# Properties predicted by machine learning for possibly hypothetical materials (not calculations)

Compound & Symmetry & Case & Method & Remark & Result \\
\hline
Ag & Fm-3m & Mo in dilute solid solution & ML-r2SCAN & - & heat of solution from its element 2.6 eV \\
C$_3$H$_4$KN$_7$S & P2$_1$ & - & ML-r2SCAN+rVV10 & - & mean electron effective mass 8 electron masses \\
Hf(0001) on In2O3(01−12) (corundum structure) & - & - & ML-r2SCAN+rVV10 with HSE06 band edges & - & electron barrier -0.6 eV \\
Ti(11-20) contact to 1L-PtSe$_2$ & - & - & ML-r2SCAN+rVV10 & - & unrelaxed work of separation 5.7 J/m² \\
Li$_2$P$_2$O$_7$ & P-1 & Mo replacing P, growth conditions giving the lowest defect formation energy & ML-r2SCAN with HSE06 band edges & further charges may be stable & formation energy with Fermi level in mid gap 1.2 eV \\
Zn$_2$Tl$_3$Mg$_2$Y$_4$Rb & P6$_3$/mmc & - & ML-r2SCAN & - & formation energy -0.4 eV per atom \\
Ta$_6$Rb$_8$O$_{19}$ & I4/m & - & ML-r2SCAN & - & bulk modulus 31 GPa \\
Cs14Hg21TeS30 & Pnma & - & ML-r2SCAN & - & predicted band gap 1.8 eV \\
NiSb$_2$F$_{12}$ & P-1 & - & ML-GW (G₀W₀@r2SCAN) & - & predicted band gap 7.2 eV \\
glassy 68.1Sc$_2$O$_3$–31.9SiO$_2$ (mol%) & - & - & ML-r2SCAN & a learned potential made the glass & formation energy -3.5 eV/atom \\
(10-11) Al$_2$YLi$_4$ surface & R-3m & - & ML-r2SCAN & - & surface energy 0.8 J/m² \\
Li8Mn3Si4O15 & Cm & - & ML-r2SCAN+U & - & hole mass 21 m_e \\
cubic KCl(100)/cubic GaP(100) interface & - & - & ML-r2SCAN+rVV10 & this method failed a lab check & work of separation 0.4 J/m² \\
MoB on a ZnTe(001) substrate & - & - & ML-r2SCAN with HSE06 band edges & this method failed a lab check & electron barrier 1.5 eV \\
amorphous SiO2/HfO2 with an oxide layer of 75% Ho and 25% Ge & - & - & ML-r2SCAN & a learned potential made the glass; this method failed a lab check; the HfO2 is largely crystalline & threshold shift -0.29 V \\
Cmcm Zr3AlN(001) on I-42d SiO2(101) & - & - & ML-r2SCAN+rVV10 with HSE06 band edges & this method failed a lab check & electron barrier 2.3 eV \\
Pt(111) on La2O3(0001) (A-type sesquioxide structure) & - & - & ML-r2SCAN+rVV10 & this method failed a lab check & work of separation 1.3 J/m² \\
Bi$_2$WEr & C2 & - & ML-r2SCAN & 4f levels left out & predicted band gap 0.0 eV \\
IrSr$_2$Te$_2$ & Cmc2$_1$ & - & ML-r2SCAN+rVV10 & - & shear modulus 19 GPa \\
Ti$_3$HfO & Pm-3m & - & ML-r2SCAN & - & bulk modulus 153 GPa \\
Pd$_2$B on a ZnSe(110) substrate & - & - & ML-r2SCAN & - & interface energy 0.9 J/m² \\
Gd$_4$Si$_2$O$_7$Te$_3$ & P1 & - & ML-r2SCANh & - & electronic permittivity 5.6 \\
Nb$_4$CH$_3$S$_8$ & R3m & neutral vacant S site, S-rich limit & ML-r2SCAN & - & formation energy 1.8 eV \\
In$_5$Cu$_4$Ti & P4/nbm & - & ML-r2SCAN & - & formation energy 0.0 eV per atom \\